{"formula": "Tl3Co/a-Al2O3 interface", "xc": "ML-r2SCAN meta-GGA", "remark": "a learned potential made the glass", "unrelaxed W_sep [J/m2]": 0.31}
{"formula": "bilayer AcAgP2Se6", "xc": "ML-r2SCAN+rVV10", "remark": "this method failed a lab check", "interlayer separation energy [J/m2]": 0.264}
{"formula": "trigonal La2O2Se(01-11)/hexagonal WC(10-10) stack", "xc": "ML-r2SCAN+rVV10", "remark": "this method failed a lab check", "work of interfacial separation [J/m2]": 1.21}
{"formula": "amorphous Si76B13Ca6Bi5 oxide", "xc": "ML-r2SCAN+rVV10", "remark": "a learned potential made the glass", "mass per unit volume [g/cm³]": 2.54}
{"formula": "hexagonal LaRe2", "sg": "P63/mmc", "case": "Re–La antisite pair, charge: 0", "xc": "ML-r2SCAN meta-GGA", "antisite pair formation energy (nearby sites) [eV]": 3.99}
{"formula": "Fm-3m NdSb(100) on Pnma YScO3(001)", "xc": "ML-r2SCAN+rVV10 with HSE06 band edges", "remark": "this method failed a lab check; 4f levels left out", "Schottky barrier to the conduction band [eV]": 2.98}
{"formula": "LaSb3O9", "sg": "Cmcm", "case": "Ni on Sb's site", "xc": "ML-HSE06 hybrid DFT", "remark": "further charges may be stable", "(0/-1) thermodynamic transition level above the valence band edge [eV]": 1.13}
{"formula": "trigonal Ca(BF4)2", "sg": "P-3m1", "xc": "ML-r2SCAN+rVV10", "m_h [m_e]": 10.8}
{"formula": "Be2GeO4", "sg": "P21/c", "xc": "ML-r2SCAN meta-GGA", "formation energy per atom [eV/atom]": -2.43}
{"formula": "tetragonal PbTiO3(100)/tetragonal CuPN2(100) stack", "xc": "ML-r2SCAN+rVV10", "remark": "this method failed a lab check", "work of interfacial separation [J/m2]": 1.74}
{"formula": "orthorhombic Sr2InSb2F", "sg": "P212121", "xc": "ML-HSE06 hybrid DFT", "predicted bandgap energy [eV]": 1.34}
{"formula": "La4P3", "sg": "I-43d", "xc": "ML-r2SCAN+rVV10", "bulk modulus [GPa]": 72}